Properties predicted by machine learning (not first-principles results).

Cmce LaOS(111) on P-4m2 InGaAs2(001) [zincblende (100)] by ML-r2SCAN+rVV10 with HSE06 band edges -> valence-band edge of the film above that of the substrate -0.61 eV
R-3m TlErS2(0001) on P42/mnm SnO2(100), fit 2 by ML-r2SCAN+rVV10 with HSE06 band edges (remark: 4f levels left out) -> valence-band edge of the film above that of the substrate 3.62 eV
orthorhombic Ca2Si(100)/tetragonal Ba3SiO5(001) heterojunction by ML-r2SCAN+rVV10 with HSE06 band edges -> valence-band edge of the film above that of the substrate 2.88 eV
tetragonal TeO2(101)/orthorhombic SrSi6N8(100) heterojunction by ML-r2SCAN+rVV10 with HSE06 band edges -> valence-band edge of the film above that of the substrate -0.70 eV
cubic Rb3AuO(110)/cubic KZnF3(110) heterojunction by ML-r2SCAN+rVV10 with HSE06 band edges -> valence-band edge of the film above that of the substrate 5.28 eV
cubic K2PtCl6(100)/X1-La2SiO5(010) heterojunction by ML-r2SCAN+rVV10 with HSE06 band edges -> valence-band edge of the film above that of the substrate -0.26 eV
Fd-3m Mg2GeO4(110) on P63/mmc MoS2(0001) by ML-r2SCAN+rVV10 with HSE06 band edges -> valence-band edge of the film above that of the substrate -2.77 eV
P4mm BaTiO3(100) on P63/mmc MoS2(0001) by ML-r2SCAN+rVV10 with HSE06 band edges -> valence-band edge of the film above that of the substrate -1.19 eV
monoclinic ZnV2O6(001)/hexagonal ZnO(10-10) heterojunction by ML-r2SCAN+rVV10 with HSE06 band edges -> valence-band edge of the film above that of the substrate -0.72 eV
monoclinic SrSiO3(11-1)/cubic BP(110) heterojunction by ML-r2SCAN+rVV10 with HSE06 band edges -> valence-band edge of the film above that of the substrate -3.43 eV
trigonal SrMg2Sb2(10-11)/monoclinic Ga2O3(100) heterojunction by ML-r2SCAN+rVV10 with HSE06 band edges -> valence-band edge of the film above that of the substrate 3.98 eV
zinc-blende AlSb(110)/cubic Ge(100) heterojunction by ML-r2SCAN+rVV10 with HSE06 band edges -> valence-band edge of the film above that of the substrate -0.67 eV
fluorite CaF2(110)/cubic InP(100) heterojunction by ML-r2SCAN+rVV10 with HSE06 band edges -> valence-band edge of the film above that of the substrate -5.21 eV
tetragonal SnO(001)/cubic Li2AgSb(100) heterojunction by ML-r2SCAN+rVV10 with HSE06 band edges -> valence-band edge of the film above that of the substrate -0.89 eV
antifluorite Li2O(111)/cubic GaAs(100) heterojunction by ML-r2SCAN+rVV10 with HSE06 band edges -> valence-band edge of the film above that of the substrate -2.57 eV
tetragonal Ca4As2O(101)/cubic CsPbCl3(100) heterojunction by ML-r2SCAN+rVV10 with HSE06 band edges -> valence-band edge of the film above that of the substrate 0.77 eV
rock-salt KH(110)/orthorhombic Sr3Sn2O7(100) heterojunction by ML-r2SCAN+rVV10 with HSE06 band edges -> valence-band edge of the film above that of the substrate 0.54 eV
trigonal ZrSe2(0001)/benitoite-type BaTiSi3O9(0001) heterojunction by ML-r2SCAN+rVV10 with HSE06 band edges -> valence-band edge of the film above that of the substrate 2.72 eV
monoclinic MgWO4(010)/orthorhombic Ca3SiO(110) heterojunction by ML-r2SCAN+rVV10 with HSE06 band edges -> valence-band edge of the film above that of the substrate -4.65 eV
cubic BaTe(100)/rhombohedral LaAlO3(0001) heterojunction by ML-r2SCAN+rVV10 with HSE06 band edges -> valence-band edge of the film above that of the substrate 3.03 eV
Cmc21 Ca3Ti2O7(100) on P42/mnm SnO2(100), fit 3 by ML-r2SCAN+rVV10 with HSE06 band edges -> valence-band edge of the film above that of the substrate 1.16 eV
scheelite CaWO4(001)/cubic NaBr(100) heterojunction by ML-r2SCAN+rVV10 with HSE06 band edges -> valence-band edge of the film above that of the substrate -1.33 eV
orthorhombic antiperovskite Sr3SiO(010)/orthorhombic GeS(100) heterojunction by ML-r2SCAN+rVV10 with HSE06 band edges -> valence-band edge of the film above that of the substrate 1.21 eV
cubic BaS(100)/hexagonal GaN(11-20) heterojunction by ML-r2SCAN+rVV10 with HSE06 band edges -> valence-band edge of the film above that of the substrate -0.06 eV
cubic La2Hf2O7(110)/cubic PbTe(100) heterojunction by ML-r2SCAN+rVV10 with HSE06 band edges -> valence-band edge of the film above that of the substrate -2.57 eV
cubic MnSe(100)/cubic SrZrO3(100) heterojunction by ML-r2SCAN+rVV10 with HSE06 band edges -> valence-band edge of the film above that of the substrate 2.97 eV
monoclinic TaON(111)/cubic BaSe(100) heterojunction by ML-r2SCAN+rVV10 with HSE06 band edges -> valence-band edge of the film above that of the substrate -1.47 eV
hexagonal InN(11-20)/cubic BAs(110) heterojunction by ML-r2SCAN+rVV10 with HSE06 band edges -> valence-band edge of the film above that of the substrate -1.09 eV
P42/nmc HfO2(100) on F-43m InSb(110) by ML-r2SCAN+rVV10 with HSE06 band edges -> valence-band edge of the film above that of the substrate -3.67 eV
cubic CdTe(110)/zinc-blende ZnTe(110) heterojunction, coincidence cell 2 by ML-r2SCAN+rVV10 with HSE06 band edges -> valence-band edge of the film above that of the substrate -0.16 eV
monoclinic Al2O3(100)/orthorhombic YF3(101) heterojunction by ML-r2SCAN+rVV10 with HSE06 band edges -> valence-band edge of the film above that of the substrate 3.29 eV
wurtzite-derived Mg2PN3(100)/orthorhombic Ag3PS4(100) heterojunction by ML-r2SCAN+rVV10 with HSE06 band edges -> valence-band edge of the film above that of the substrate 0.28 eV